| Formula | Functional | Remark | W_sep [J m⁻²] |
|---|---|---|---|
| Re(0001) on a Nb2C(01−11) substrate | ML-r²SCAN+rVV10 | this method failed a lab check | 4.60 |